Estimated by a model fitted to DFT

- 4H-CSi, (Zr_Si–Co_i) defect complex: ML-estimated DFT-HSE06 binding energy (isolated defects minus complex) for (Zr_Si–Co_i)•• formed from Zr_Si× + Co_i•• 0.55 eV
- ferroelectric orthorhombic HfO2, (Lu_Hf–N_i) defect complex: ML-DFT-HSE06 (remark: shallow levels aren't counted) acceptor ionization energy (0/-1) 2.77 eV
- cuprite Cu2O, boron interstitial migration, charge state +3: ML-predicted DFT-r2SCAN migration barrier 0.89 eV
- beta-Si3N4 in P63/m, Fe on Si's site next to Hf on Si's site: ML-predicted DFT-HSE06 (remark: shallow levels aren't counted) acceptor ionization energy (0/-1) 1.26 eV
- α-Al2O3 in R-3c, P on Al's site next to interstitial F: ML-estimated DFT-HSE06 (remark: shallow levels aren't counted) (-1/-3) CTL below the CBM 1.6 eV
- GaInO4Zn in P2/m, no. 10, (V_Zn–Na_i) defect complex, atomically ordered alloy: estimated DFT-HSE06 binding energy (isolated defects minus complex) for (V_Zn–Na_i)• formed from V_Zn× + Na_i• 1.06 eV
- BN in P63/mmc, Co migration by the interstitial mechanism, hexagonal, charge 0: ML-estimated DFT-r2SCAN migration barrier 0.17 eV
- C54 Si2Ti, diffusion of silicon-site cadmium via silicon vacancies: ML-estimated DFT-r2SCAN migration barrier 1.31 eV
- alpha-quartz O2Si, (F_O–Li_Si) defect complex: surrogate DFT-HSE06 (remark: shallow levels aren't counted) acceptor ionization energy (0/-1) 2.52 eV
- cubic GaP, (Al_Ga–O_P) defect complex: ML-DFT-HSE06 binding energy (isolated defects minus complex) for (Al_Ga–O_P)• formed from Al_Ga× + O_P• 0.41 eV
- zinc blende TeZn, lanthanum interstitial migration, charge state +3: ML-predicted DFT-HSE06 migration barrier 1.33 eV
- diamond (C), (S_C–Te_C) defect complex: ML-DFT-HSE06 binding energy (isolated defects minus complex) for (S_C–Te_C)′ formed from S_C′ + Te_C× 3.49 eV
- GaAs in F-43m, Si migration by the vacancy mechanism, zinc-blende, on As's site, paired with a vacancy of As, charge +2: surrogate DFT-HSE06 migration barrier 2.27 eV
- zinc-blende ZnSe in F-43m, Zn on Se's site next to interstitial Na: estimated DFT-HSE06 binding energy (isolated defects minus complex) for (Zn_Se–Na_i)• formed from Zn_Se× + Na_i• 0.33 eV
- beta-Ga2O3 in C2/m, Al on Ga's site next to Mo on Ga's site: surrogate DFT-HSE06 binding energy (isolated defects minus complex) for neutral defects -0.01 eV
- zircon-type O4SiZr, diffusion of oxygen-site iodine via oxygen vacancies, charge state +3: ML-DFT-r2SCAN migration barrier 2.99 eV
- rutile TiO2 in P42/mnm, Li on Ti's site next to Sn on Ti's site: ML-predicted DFT-HSE06 binding energy (isolated defects minus complex) for (Li_Ti–Sn_Ti)′ formed from Li_Ti′ + Sn_Ti× 0.03 eV
- rhombohedral AlLaO3, (Si_Al–Sn_La) defect complex: estimated DFT-HSE06 (remark: shallow levels aren't counted) (+2/0) CTL above the VBM 3.75 eV
- bixbyite In2O3, (Ge_In–Te_O) defect complex: surrogate DFT-HSE06 (remark: shallow levels aren't counted) (+3/+1) CTL above the VBM 1.04 eV
- zircon-type HfO4Si, (Mo_Hf–P_Si) defect complex: estimated DFT-HSE06 binding energy (isolated defects minus complex) for n-type limit, EF = Ec -1.93 eV
- tetragonal O3SrTi, (C_Ti–Zr_Sr) defect complex: ML-estimated DFT-HSE06 (remark: shallow levels aren't counted) (+2/0) CTL above the VBM 3.3 eV
- B3 AlAs, interstitial hydrogen next to interstitial vanadium: estimated DFT-HSE06 (remark: shallow levels aren't counted) (+2/+1) CTL above the VBM 0.06 eV
- α-quartz GeO2, manganese interstitial migration, charge state +3: surrogate DFT-r2SCAN migration barrier 0.41 eV
- HfO4Zr in Pc, no. 7, (Ga_Hf–La_Zr) defect complex, atomically ordered alloy: ML-DFT-HSE06 binding energy (isolated defects minus complex) for neutral defects 1.2 eV
- cubic O3Sc2 in Ia-3, no. 206, (C_O–Zr_Sc) defect complex: surrogate DFT-HSE06 (remark: shallow levels aren't counted) (+3/+2) CTL above the VBM 2.61 eV
- diamond cubic Si in Fd-3m, no. 227, (Cl_i–Mn_i) defect complex: surrogate DFT-HSE06 binding energy (isolated defects minus complex) for p-type limit, EF = Ev 0.13 eV
- 2H-WSe2 in P63/mmc, O on Se's site next to Sc on W's site: estimated DFT-HSE06 binding energy (isolated defects minus complex) for (O_Se–Sc_W)′ formed from O_Se× + Sc_W′ 0.69 eV
- fluorite-type CaF2, diffusion of calcium-site barium via calcium vacancies, charge state -2: ML-predicted DFT-r2SCAN migration barrier 2.62 eV
- wurtzite GaN in P63mc, no. 186, (Sb_Ga–Sc_Ga) defect complex: ML-estimated DFT-HSE06 binding energy (isolated defects minus complex) for n-type limit, EF = Ec 0.04 eV
- cubic InP in F-43m, no. 216, (B_In–Mn_i) defect complex: surrogate DFT-HSE06 binding energy (isolated defects minus complex) for neutral defects 0.32 eV
- diamond-cubic Ge, carbon interstitial migration, charge state -1: ML-predicted DFT-r2SCAN migration barrier 0.48 eV
- monoclinic O2Zr, (As_O–Y_Zr) defect complex: estimated DFT-HSE06 (remark: shallow levels aren't counted) donor ionization energy (+1/0) 2.72 eV